Predictions of a model fitted to DFT for known or invented materials.

formula & functional & remark & interfacial work of separation [J m⁻²] \\
\hline
P42/nmc ZrO2(001) on P-3m1 CaCd2Sb2(10-11) & ML-r²SCAN+rVV10 & this method failed a lab check & 0.55 \\
BaO(100) on Pd$_2$Si(11$\bar{2}$1) & ML-r²SCAN+rVV10 & this method failed a lab check & 1.16 \\